Estimated by a model fitted to DFT

Crystal & Theory & Remark & Interfacial work of separation [J/m^2] \\
\hline
P42/mnm TaO2(110) on P-3m1 MgI2(0001) & ML-predicted r2SCAN+rVV10 & this method failed a lab check: work of separation & 0.32 \\
BaNbO₃(100) grown on Co₂Al₉(001) & ML-predicted r2SCAN+rVV10 & - & 2.08 \\